Estimates, from a fitted model

Table. ML-estimated forbidden gap [eV].
BaCd₄Al₂Se₈ | 2.35
SiCl₃ | 6.31
Cd0.93Sr0.07Se | 1.88
V4Te4Sn | 0.15
Li₀.₃ScAg₀.₇P₂Se₆ | 1.62
monoclinic Dy₄O₃Se₄ [C2/m, monoclinic] | 1.63
AgGa₀.₂Al₀.₈Ge₂S₂Se₄ | 2.40
HgC₂O₂Cl₃ | 4.11